Properties predicted by machine learning (not first-principles results).

We ran ML-r²SCAN+U on CaO3 (Aea2) and found that its hole mass is 2.12 m_e.
When monoclinic Li₂Ca₂InSiPd₄ (Pm) is calculated with ML-r2SCAN, the phonon-limited resistivity at 300 K is 21.7 μΩ cm.
We ran ML-HSE06 + spin-orbit coupling on the SiGe (28.125% Ge)/SiGe (31.25% Ge) heterojunction, coherently strained to (001)-oriented Si (remark: this method failed a lab check) and found that its electron barrier from the first layer into the second is 0.01 eV.
When Fm-3m DyH2(111) on P-3m1 HfS2(0001) is calculated with ML-r²SCAN+rVV10 (remark: this method failed a lab check), the work of separation is 1.25 J/m².
We ran ML-r²SCAN with HSE06 band edges on substitutional Al on the Sn site (AlSn) in tetragonal Ba₄Sn₃O₁₀ (I4/mmm) (remark: further charges may be stable) and found that its transition level above valence band (0/-1) is 1.10 eV.
When the HgCdS (68.75% Hg)/Zn₀.₀₆₂₅Cd₀.₃₁₂₅Mg₀.₆₂₅Se heterojunction, coherently strained to (001)-oriented InP is calculated with ML-HSE06 + spin-orbit coupling (remark: this method failed a lab check), the electron barrier from the first layer into the second is 1.42 eV.
When the (010) surface of Cu2MnTiP4 (Pmn21) is calculated with ML-r2SCAN, the surface energy is 0.63 J/m².
We ran ML-HSE06 on monoclinic RaBaTi₂Si₃O₁₂ (P2₁/c) and found that its formation energy is -3.15 eV per atom.
When trigonal WOS (P3̄m1) is calculated with ML-DD-r²SCANH with spin-orbit coupling, the estimated band gap is 1.76 eV.
When monoclinic Sm₃Al₂BO₉ (P2₁/m) is calculated with ML-r²SCAN, quasi-harmonic to first order, the mean linear thermal expansion at 300 K by r2SCAN is 7.3 10⁻⁶/K.
We ran ML-r²SCAN with HSE06 band edges on substitutional Si on the Al site (SiAl) in hexagonal ScAlCO (P6₃mc) (growth conditions giving the lowest defect formation energy) (remark: further charges may be stable) and found that its formation energy with Fermi level in mid gap is 0.03 eV.
We ran ML-r2SCAN on rhombohedral La₅Gd₂Mg₃Cu₂Sn₂ (R3m) and found that its estimated band gap is 0.00 eV.
We ran ML-HSE06 + spin-orbit coupling on the InAlAs (68.75% In)/In₀.₅Al₀.₃₁₂₅Ga₀.₁₈₇₅As heterojunction, coherently strained to (001)-oriented AlAs₀.₅₆₂₅P₀.₄₃₇₅ (remark: this method failed a lab check) and found that its electron barrier from the first layer into the second is 0.10 eV.
When monoclinic VIn₅Ga₃Se₁₃ (C2/m) is calculated with ML-HSE06, the estimated band gap is 0.93 eV.
When orthorhombic BaCaLa₂O₂F₆ (Pmma) is calculated with ML-r²SCAN, quasi-harmonic to first order, the mean linear thermal expansion at 300 K by r2SCAN is 17.4 10⁻⁶/K.
When a (130)-oriented orthorhombic SmIn₂Re surface (Cmcm) is calculated with ML-r2SCAN, the work function is 3.87 eV.
We ran ML-r²SCAN with HSE06 band edges on substitutional Al on the Zn site (AlZn) in monoclinic CaZnSi₂O₆ (C2/c) (growth conditions giving the lowest defect formation energy) (remark: further charges may be stable) and found that its formation energy with Fermi level in mid gap is -0.22 eV.
We ran an ML model of the study of a defect (r²SCAN+rVV10, against HSE06's band edges) on H at an interstitial site (Hᵢ) in orthorhombic YCu₃Sc₂S₆ (Pnma) (remark: further charges may be stable) and found that its defect's formation energy in mid-gap, under the growth that favours it is 1.74 eV.
When the ZnCdSe (6.25% Zn)/AlGaAs (12.5% Al) heterojunction, coherently strained to (001)-oriented In₀.₅Al₀.₅As is calculated with ML-HSE06 + spin-orbit coupling (remark: this method failed a lab check), the hole barrier from the first layer into the second is -0.81 eV.
When a vacant O site (VO) in orthorhombic scandium aluminate (Pnma) is calculated with ML-r²SCAN with HSE06 band edges (remark: further charges may be stable), the transition level above valence band (+1/0) is 3.89 eV.
When triclinic C₁₂H₂₀N₁₂K₂CoO₁₈ (P1̄) is calculated with ML-r²SCAN+rVV10, the estimated band gap is 1.75 eV.
We ran ML-r²SCAN+rVV10 on a (0001)-oriented hexagonal Mg₂CdTeSe₂ surface (P6₃mc) and found that its surface energy is 0.58 J/m².
We ran ML-r2SCAN on Ba3YIrO6 (R-3c) and found that its electron effective mass is 1.65 electron masses.
We ran ML-r²SCAN+rVV10 on tetragonal lithium orthothiophosphate (I4̄2m) and found that its bulk modulus is 37.1 GPa.